1. Ag3Tl2Al3 [P3m1]: ML-DFT (r2SCAN) estimated band gap 0.00 eV
2. CsLa10Se12 [P2/m, monoclinic]: ML-DFT (r2SCAN) estimated band gap 0.00 eV
3. Li5NbO5 [C2/m, monoclinic]: ML-DFT (r2SCAN) estimated band gap 3.60 eV
4. YRhSb2 [P4/nmm, tetragonal]: ML-DFT (r2SCAN) estimated band gap 0.00 eV
5. MgTiPd2 [Fm-3m, cubic]: ML-DFT (r2SCAN) estimated band gap 0.00 eV
6. Nb8O9N7 [Pmm2]: ML-r²SCAN+rVV10 estimated band gap 0.00 eV
7. Ti5NbRu4 [P4/mmm, tetragonal]: ML-DFT (r2SCAN) estimated band gap 0.00 eV
8. Y5CoGa2 [Pbam, orthorhombic]: ML-DFT (r2SCAN) estimated band gap 0.00 eV